Estimates, from a fitted model

Columns: ML-estimated refractive index; ML-estimated fundamental band gap [eV]; ML-estimated Young modulus [GPa]
PbLiF$_3$: 1.78 5.3 74
ErPrO$_3$: 2.08 5.3 185
TmSr$_2$BO$_5$: 1.80 5.6 128
TiNaRb$_2$F$_6$: 1.43 3.1 58
Mg$_3$SiO$_4$I$_2$: 1.78 5.6 64
Si$_2$As$_2$O: 2.82 2.0 58
Dy$_4$Na$_2$S$_3$O$_{16}$: 1.71 6.8 108
Er$_{1.82}$Y$_{0.1}$Ru$_2$S$_{6.88}$: 3.51 0.9 128